{"compound": "Zn4Ni2Ge6Pt13", "space_group": "P4/mmm", "method": "ML-r²SCAN", "E_form [eV atom⁻¹]": -0.4}